A fitted model's guesses for possibly hypothetical materials (not first-principles results)

LiLaOTe (space group P4/nmm)
functional: ML-HSE06
predicted band gap: 2.9 eV

TlCa5O(OH)6F5 (space group Pm)
functional: ML-HSE06
predicted band gap: 4.0 eV

Al15Ge4SbC8Se2S10 (space group Pc)
functional: ML-DD-RSH-CAM with spin-orbit coupling
predicted band gap: 1.5 eV

monoclinic PmScSiO₅ (space group P2₁/c)
functional: ML-HSE06
remark: 4f levels left out
predicted band gap: 6.4 eV

rhombohedral CaIn₄BaS₈ (space group R3m)
functional: ML-HSE06
predicted band gap: 1.4 eV

NaCdSbS3 (space group C2/c)
functional: ML-HSE06
predicted band gap: 2.4 eV

RbKSiTeS2 (space group C2/m)
functional: ML-HSE06
predicted band gap: 2.9 eV

monoclinic C₄Na₁₂N₆O₄S₂ (space group P2₁)
functional: ML-HSE06
predicted band gap: 2.0 eV

monoclinic Pt₂FeSe₆ (space group P2₁/m)
functional: ML-HSE06
predicted band gap: 0.0 eV

triclinic Ba₂(C₃O₃N₃)(OCN) (space group P-1)
functional: ML-HSE06
predicted band gap: 5.8 eV

Ca3Y4F18 (space group I-43m)
functional: ML-HSE06
predicted band gap: 9.5 eV

hexagonal BaMgFe₄O₈ (space group P6₃/mcm)
functional: ML-HSE06
predicted band gap: 3.6 eV